Approximate values from a learned model for known or invented materials (not first-principles results):

K₃O₄P (Pnma, No. 62); ML-r2SCAN; ε_ionic: 4.59
Cd₃S₂Te (Fdd2, No. 43); ML-r2SCAN and r2SCAN+rVV10; ε_ionic: 3.52
Bi₂O₇STb₂Ti (P3̄m1, No. 164); ML-PBEsol+U; ε_ionic: 42.1
ClFYb (P4/nmm, No. 129); ML-r2SCAN; ε_ionic: 6.2
AgInSe₂ (P2₁2₁2₁, No. 19); ML-r2SCAN; ε_ionic: 3.96
ScGa7P8O32 (P-1); ML-r2SCAN; ε_ionic: 5.4
AsCa₂CdSb (Cmc2₁, No. 36); ML-r2SCAN and r2SCAN+rVV10; ε_ionic: 7.8
RaZnMnF6 (P312); ML-r2SCAN+U and HSE06; ε_ionic: 6.6
HoMo2SbO9 (C2/c); ML-r2SCAN and HSE06; ε_ionic: 6.6
Be₄P₄Si (P4̄2m, No. 111); ML-r2SCAN; ε_ionic: 2.10
BeF₄K₂ (C2/m, No. 12); ML-r2SCAN; ε_ionic: 3.82
O₂SZn₃ (P4̄m2, No. 115); ML-r2SCAN and r2SCAN+rVV10; ε_ionic: 4.53